{"compound": "SrMg2AlSi", "space_group": "I4mm", "method": "ML-DFT-r2SCAN", "plasma energy ħω_p [eV]": 3.84}
{"compound": "Y2Au4GaAl3", "space_group": "P-4m2", "method": "ML-DFT-r2SCAN", "plasma energy ħω_p [eV]": 5.48}
{"compound": "PtFeP", "space_group": "Amm2", "method": "ML-DFT-r2SCAN", "plasma energy ħω_p [eV]": 2.07}
{"compound": "Pb3BiTe2", "space_group": "I4/mmm", "method": "ML-r²SCAN+rVV10, from the Fermi surface", "mean intraband plasma frequency [eV]": 4.55}
{"compound": "BaCa3Mg", "space_group": "C2/m", "method": "ML-DFT-r2SCAN", "plasma energy ħω_p [eV]": 2.09}
{"compound": "Li4Lu3TaGe5", "space_group": "R-3m", "method": "ML-DFT-r2SCAN", "plasma energy ħω_p [eV]": 2.45}
{"compound": "Mg3Rh2AuGa3", "space_group": "P-62m", "method": "ML-DFT-r2SCAN", "plasma energy ħω_p [eV]": 4.86}
{"compound": "Ru2Te3Se", "space_group": "Pm", "method": "ML-r²SCAN+rVV10", "plasma energy ħω_p [eV]": 1.22}
{"compound": "Ti6Zn2Cr9Ga6Ir3", "space_group": "R3m", "method": "ML-DFT-r2SCAN", "plasma energy ħω_p [eV]": 1.55}
{"compound": "Ba6AlZn10Pt3", "space_group": "R-3m", "method": "ML-DFT-r2SCAN", "plasma energy ħω_p [eV]": 2.75}
{"compound": "Pd3Zn2In2", "space_group": "C2/m", "method": "ML-DFT-r2SCAN", "plasma energy ħω_p [eV]": 6.53}
{"compound": "Sr2MgIr3B4", "space_group": "P-4m2", "method": "ML-DFT-r2SCAN", "plasma energy ħω_p [eV]": 3.72}
{"compound": "Ca2MgRh5Si2", "space_group": "P4/mbm", "method": "ML-DFT-r2SCAN", "plasma energy ħω_p [eV]": 3.41}
{"compound": "Ni7Sn8RuAu44", "space_group": "C2/m", "method": "ML-DFT-r2SCAN", "plasma energy ħω_p [eV]": 3.96}
{"compound": "NbAl3B8", "space_group": "P6/mmm", "method": "ML-DFT-r2SCAN", "plasma energy ħω_p [eV]": 5.75}
{"compound": "Y12Fe3BC12", "space_group": "I-4m2", "method": "ML-DFT-r2SCAN", "plasma energy ħω_p [eV]": 1.35}
{"compound": "In3NbS6", "space_group": "R-3m", "method": "ML-DFT-r2SCAN", "plasma energy ħω_p [eV]": 1.42}
{"compound": "Ba2Mg3Zn9Cd4", "space_group": "C2/m", "method": "ML-DFT-r2SCAN", "plasma energy ħω_p [eV]": 4.12}
{"compound": "ScSrAu2Cu2", "space_group": "P-3m1", "method": "ML-DFT-r2SCAN", "plasma energy ħω_p [eV]": 4.80}
{"compound": "Co3Be2Al", "space_group": "P-3m1", "method": "ML-DFT-r2SCAN", "plasma energy ħω_p [eV]": 5.67}
{"compound": "La2Cr2P2N", "space_group": "C2/m", "method": "ML-DFT-r2SCAN", "plasma energy ħω_p [eV]": 1.85}
{"compound": "Ru2IrGa4", "space_group": "I4/mmm", "method": "ML-DFT-r2SCAN", "plasma energy ħω_p [eV]": 4.58}
{"compound": "Au5In4Ge", "space_group": "P1", "method": "ML-DFT-r2SCAN", "plasma energy ħω_p [eV]": 5.51}
{"compound": "Sn2Te2Se", "space_group": "R-3m", "method": "an ML model of the bands' velocities (r²SCAN, with PBEsol's spin-orbit correction)", "r2SCAN plasma frequency [eV]": 3.40}